Surrogate-model predictions

4H-SiC, Se_C-Se_Si complex by estimated HSE06 → binding energy associated with Se_C(0) + Se_Si(0) → Se_C–Se_Si(0) 1.4 eV
cubic diamond (C), Be_i defect as a nearest neighbour of Cu at an interstitial site by estimated HSE06 → complex binding energy for total charge 0 1.7 eV
hexagonal GeO2, one C atom in place of a host O atom and the Ag_Ge substitutional defect side by side by estimated HSE06 (remark: shallow levels aren't counted) → transition level above valence band (+3/+2) 1.58 eV
monoclinic ZrO2, one Ag atom in place of a host Zr atom next to C occupying one O site by ML-predicted HSE06 → charge-conserving binding energy for Ag_Zr(-1) + C_O(+6) → Ag_Zr–C_O(+5) 2.71 eV
c-In2O3, nearest-neighbour pair of Li occupying one In site and a single S atom replacing O by estimated HSE06 → binding energy, neutral complex from neutral partners 3.63 eV
TiSi2 (space group Fddd), vacancy-assisted La on Ti sites (with V_Ti), C54 by ML-r2SCAN → diffusion barrier 4.07 eV
Hf0.5Zr0.5O2 in hafnia's polar orthorhombic form, with Hf and Zr in alternate (001) planes, As on Zr's site next to C on O's site by surrogate HSE06 (remark: shallow levels aren't counted) → transition level for +5/+3 relative to the VBM 2.5 eV
zinc-blende InP, one Na atom in place of a host In atom and an extra O atom between lattice sites on neighbouring sites by ML-HSE06 → association energy for Na_In(0) + O_i(0) → Na_In–O_i(0) 0.78 eV
β-Ga2O3, zinc replacing a gallium atom next to an extra, interstitial oxygen atom by ML-estimated HSE06 → binding energy (positive if they attract) (Zn_Ga(0) + O_i(+1) → Zn_Ga–O_i(+1)) 0.64 eV
silicon, substitutional K on the Si site and one Mn atom in an interstitial position on neighbouring sites by ML-predicted HSE06 → binding energy of the neutral pair 2.26 eV
wurtzite GaN, vacancy on the Ga sublattice adjacent to Ba substituting for Ga by surrogate HSE06 → charge-neutral pair binding energy 2.88 eV
zinc-blende GaP (space group F-43m), W substituting for Ga paired with a P vacancy by estimated HSE06 → complex binding energy, W_Ga(+1) + v_P(+1) → W_Ga–v_P(+2) 0.54 eV
ZrSiO4 (space group I41/amd), Ga on Zr's site next to Y on Zr's site by surrogate HSE06 → binding energy (attraction positive) for Ga_Zr(0) + Y_Zr(0) → Ga_Zr–Y_Zr(0) 0.72 eV
zinc-blende ZnSe (space group F-43m), In on the Zn site next to Mo substituting for Zn by surrogate HSE06 (remark: shallow levels aren't counted) → thermodynamic +1/0 level above the valence band 2.06 eV
anatase TiO2 (space group I41/amd), Cl replacing an O atom next to a Si_Ti substitution by ML-predicted HSE06 (remark: shallow levels aren't counted) → +3/+1 ionization level above the VBM 1.26 eV
monoclinic HfO2, Fe on Hf's site next to La on Hf's site by ML-estimated HSE06 (remark: shallow levels aren't counted) → position of the +1/0 level above the VBM 0.61 eV
alpha-Al2O3 (space group R-3c), Fe_Al substitutional defect as a nearest neighbour of interstitial H by ML-HSE06 → binding energy evaluated at the conduction band's bottom -0.2 eV
cubic BN, As_B-Na_B complex by ML-estimated HSE06 (remark: shallow levels aren't counted) → ε(+1/0) above the valence band maximum 1.02 eV
rhombohedral LaAlO3, Ga_Al substitutional defect in the first coordination shell of a single Ca atom replacing La by ML-predicted HSE06 → binding energy (positive if they attract) (Ca_La(0) + Ga_Al(+1) → Ca_La–Ga_Al(+1)) 0.23 eV
SnO (space group P4/nmm), S on interstitial sites carrying total charge +2, tetragonal by ML-estimated r2SCAN → energy barrier for diffusion (excluding formation) 0.86 eV
GaSb, 0 state of Ta in interstitial configuration, zinc-blende by ML-estimated r2SCAN → rate-limiting migration barrier 1.42 eV
ZnO, O-site Te with an adjacent O vacancy [0], wurtzite by ML-HSE06 → activation energy for migration 2.99 eV
InGaZnO4 (space group P2/m), In monovacancy as a nearest neighbour of the Cd_Zn substitutional defect, an ordered alloy by estimated HSE06 → neutral-state association energy 0.14 eV
SiO2 (space group P3221), substitutional Se on the O sublattice diffusing with a O vacancy, q = -2, α-quartz by estimated r2SCAN → migration energy 4.85 eV
bulk 2H-MoS2, Ge_Mo-O_S complex by surrogate HSE06 → binding energy (Fermi level at the valence band's top) 0.12 eV
zinc-blende GaAs (space group F-43m), B_Ga-Fe_i pair by ML-estimated HSE06 → binding energy for B_Ga(0) + Fe_i(+1) → B_Ga–Fe_i(+1) 0.14 eV
wurtzite AlN, iron in place of one aluminum atom next to lithium on the aluminum site by estimated HSE06 (remark: shallow levels aren't counted) → transition level above valence band (+1/0) 0.5 eV
germanium, Te_Ge-Mn_i complex by ML-HSE06 → fixed-charge binding energy (q = +3) -0.34 eV